Neither calculated nor measured, every value below is a machine-learned model's estimate of what the named method would find. Some random noise has been added.

System: Co(0001) deposited over 9.2e14 atoms/cm² of chlorine on Si$_{2}$N$_{2}$O(110) (remark: not checked against measurements); functional: surrogate DFT (r2SCAN); interfacial work of separation (both surfaces relaxed, impurity retained by the one that binds it more strongly): 0.2 J m-2.
Question: For Co on Ge's site next to interstitial W in diamond-cubic Ge (Fd-3m), what is the binding energy of the complex for neutral defects (positive = bound) in surrogate hybrid DFT (HSE06)? Answer: 2.14 eV.
Property: dopant segregation energy (best interface site relative to the semiconductor interior, negative if the interface is preferred); system: one gold atom in an interstitial position located at the Ge(100)/Nb boundary (remark: an idealized interface); surrogate DFT (r2SCAN) value: -2.0 eV.
For a defect pair of strontium replacing germanium and boron replacing silicon in zincblende Si0.5Ge0.5 (an ordered alloy), surrogate hybrid DFT (HSE06) gives the association energy for neutral defects (positive means attraction) as 0.8 eV.
Q: What is the surrogate DFT (r2SCAN) interfacial segregation energy (energy at the preferred interface site, taking the semiconductor interior as zero) for the Se_Si substitutional defect located at the Si(110)/Hf$_{5}$Ge$_{3}$ boundary (remark: an idealized interface)? A: -2.6 eV.
Entry for Si-I containing gold at an interstitial site attached to a dopant-vacancy complex of composition P3V: surrogate hybrid DFT (HSE06) capture energy (drop in energy on adding one neutral interstitial to the neutral cluster) = 4.8 eV.
For a system consisting of interstitial Sc next to interstitial Ti in zinc-blende GaP (F-43m), the surrogate hybrid DFT (HSE06) binding energy for neutral defects (positive if bound) is 0.91 eV.
For the binding energy (neutral pair from neutral constituents, isolated defects minus complex) of the Va_Ti–Mo_Sr center in tetragonal strontium titanate (I4/mcm), surrogate hybrid DFT (HSE06) yields about 5.9 eV.
The short answer is that the surrogate hybrid DFT (HSE06) pairing energy (neutral defects, positive if bound) for the Si_Ga–Sc_i center in zinc-blende GaSb (F-43m) is 0.15 eV.
When a tin substitutional on germanium paired with a hafnium substitutional on germanium in rutile GeO2 is treated with surrogate hybrid DFT (HSE06), the E_bind for neutral pair from neutral constituents (positive means attraction) is about 0.5 eV.
